ML-r2SCAN+rVV10 predicts that C16H12N2NiO5 (space group P-1) has a mean electron effective mass of 6 m_e.
ML-r²SCAN predicts that Sr2Ac6MgI6N6 (space group P-1) has a mean electron effective mass of 0.7 m_e.
ML-r2SCAN+rVV10 predicts that AgRaSBr (space group P3m1, no. 156) has a mean electron effective mass of 0.3 m_e.
ML-r²SCAN predicts that ordered Cs0.5K0.5TlB2H8 (space group I4/mmm, no. 139) has a mean electron effective mass of 0.8 m_e.
ML-r²SCAN gives RbPaV2O8 (space group P-3m1, no. 164) a mean electron effective mass of 2.2 m_e.
ML-r2SCAN+U gives Zr7BO16 (space group P2, no. 3) a mean electron effective mass of 12 m_e.
ML-r²SCAN predicts that ordered Rb0.5K0.5TlO (space group Cm, no. 8) has a mean electron effective mass of 0.5 m_e.
ML-r2SCAN+rVV10 predicts that KSb3S5 (space group P2_1/c, no. 14) has a mean electron effective mass of 0.8 m_e.
ML-r²SCAN gives PtAl2PdS6 (space group R3, no. 146) a mean electron effective mass of 1.4 m_e.
ML-r²SCAN predicts that KPb2SbO5 (space group Immm, no. 71) has a mean electron effective mass of 0.5 m_e.
ML-r2SCAN+rVV10 gives C18H14F4I2As2S2 (space group P-1, no. 2) a mean electron effective mass of 4 m_e.
ML-r2SCAN+U predicts that Ca30NiMnO32 (space group P4/mmm, no. 123) has a mean electron effective mass of 19 m_e.